Surrogate-model predictions

Calculations on an extra Cu atom between lattice sites with one La atom in place of a host Al atom as its nearest neighbour in α-Al2O3 (R-3c) with ML-estimated HSE06 (remark: shallow levels aren't counted) yield a +1/-1 transition level relative to the CBM (downward) of 1.1 eV.